Rough figures, taken from calculations and perturbed at random

Task: estimate the approximate HSE06 result for a Ga_Al substitution next to a zinc atom occupying an aluminum site in wurtzite AlN (P63mc).
Answer: 0/-1 level, VBM-referenced 1.15 eV

Q: What does approximate HSE06 give for a Ca atom occupying an Al site paired with Zn substituting for Al in α-Al2O3 (remark: the host may rearrange around Ca_Al–Zn_Al(+1))?
A: The +1/0 ionization level above the VBM is 1.7 eV.

Q: What does approximate HSE06 give for a Nb atom occupying a Mo site next to a V_S vacancy in bulk 2H-MoS2?
A: The transition level above valence band (-1/-2) is 1.45 eV.

Q: What does approximate HSE06 give for a nearest-neighbor pair of Ga substituting for Ge and Ga substituting for Ge in diamond-cubic Ge (Fd-3m) (remark: Ga_Ge–Ga_Ge(0) may not be converged; Ga_Ge–Ga_Ge(-1) may not be converged)?
A: The E(0/-1) − E_VBM is -0.25 eV.

Task: estimate the approximate HSE06 result for the As_N-Ca_Ga complex in wurtzite GaN (remark: As_N–Ca_Ga can rearrange into a lower defect).
Answer: +2/+1 thermodynamic level (from VBM) 0.78 eV

Task: estimate the approximate HSE06 result for Na in place of one Ca atom paired with interstitial H in fluorite CaF2.
Answer: ε(+1/0) − E_V 0.76 eV

Q: What does approximate HSE06 give for a vacant Si site next to the O_i defect in zinc-blende SiGe (F-43m) (an ordered alloy) (remark: v_Si–O_i(0) can rearrange into a lower defect; v_Si–O_i(-1) can rearrange into a lower defect)?
A: The transition level above valence band (0/-1) is 0.74 eV.

Task: estimate the approximate HSE06 result for Hf on Zr's site next to a vacancy of O in monoclinic ZrO2 (P21/c).
Answer: energy of the 0/-1 transition above the valence band top 4.27 eV

Q: What does approximate HSE06 give for a C_O substitution in m-HfO2?
A: The thermodynamic charge transition level (+4/+3) from the valence band is 3.14 eV.

Q: What does approximate HSE06 give for P on Si's site next to interstitial H in diamond cubic Si?
A: The thermodynamic charge transition level (+2/0) from the valence band is 0.01 eV.

Q: What does approximate HSE06 give for a magnesium atom occupying a carbon site beside magnesium substituting for carbon in diamond (C) (remark: Mg_C–Mg_C(+2) is lower with its parts further apart; Mg_C–Mg_C(+2) may not be converged; a lower state of Mg_C–Mg_C(+2) may be missing)?
A: The E(+2/-2) − E_VBM is 0.93 eV.

Q: What does approximate HSE06 give for a vacancy of Hf next to a vacancy of O in HfSiO4 (I41/amd)?
A: The thermodynamic charge transition level (0/-2) from the valence band is 1.86 eV.

Q: What does approximate HSE06 give for a complex of F replacing an O atom and a H interstitial in wurtzite BeO (P63mc)?
A: The transition level for +2/0 relative to the VBM is 4.29 eV.

Task: estimate the approximate HSE06 result for As on Si's site next to O on C's site in 4H-SiC (P63mc).
Answer: transition level for +3/+2 relative to the VBM 0.12 eV

Task: estimate the approximate HSE06 result for a H_i interstitial in rutile (TiO2) (remark: sensitive to the host's soft mode).
Answer: energy of the +1/0 transition above the valence band top 2.99 eV

Task: estimate the approximate HSE06 result for the nearest-neighbour configuration of the Y_Zr substitutional defect and substitutional La on the Zr site in HfZrO4 (Pc) (an ordered alloy).
Answer: 0/-2 level relative to the VBM 1.16 eV

Task: estimate the approximate HSE06 result for nitrogen in place of one oxygen atom beside lithium replacing a gallium atom in β-Ga2O3.
Answer: thermodynamic charge transition level (+3/+2) from the valence band 1.63 eV

Task: estimate the approximate HSE06 result for the first-neighbour pair formed by the Te vacancy and the Te vacancy in sphalerite ZnTe (remark: v_Te–v_Te can rearrange into a lower defect).
Answer: energy of the +4/+2 transition above the valence band top 0.97 eV

Task: estimate the approximate HSE06 result for substitutional Sn on the In site directly beside a vacant In site in crystalline InGaZnO4, with Ga and Zn ordered in rows (remark: the host may rearrange around Sn_In–v_In(+1)).
Answer: +1/-1 charge-state transition energy above the VBM 0.89 eV

Task: estimate the approximate HSE06 result for Hf substituting for Si paired with S on the O site in α-quartz SiO2 (remark: some electrons of Hf_Si–S_O(-2) may be the host's own; the host may rearrange around Hf_Si–S_O(-2)).
Answer: transition level above valence band (0/-2) 7.16 eV

Task: estimate the approximate HSE06 result for a nearest-neighbor pair of substitutional C on the N sublattice and Al in place of one Si atom in β-Si3N4.
Answer: transition level above valence band (+1/0) 0.52 eV

Task: estimate the approximate HSE06 result for the N_O-V_O pair in periclase (MgO).
Answer: +2/+1 ionization level above the VBM 1.31 eV

Task: estimate the approximate HSE06 result for Mg on In's site next to Mg on In's site in bixbyite In2O3 (remark: the host may rearrange around Mg_In–Mg_In(+1)).
Answer: transition level above valence band (+1/0) 0.41 eV

Task: estimate the approximate HSE06 result for the Y_Sn-V_O pair in tetragonal SnO (remark: Y_Sn–v_O(+1) has rearranged away from the named sites; Y_Sn–v_O(-1) has rearranged away from the named sites; at or just beyond a band edge in HSE06).
Answer: transition level above valence band (+1/-1) 0.48 eV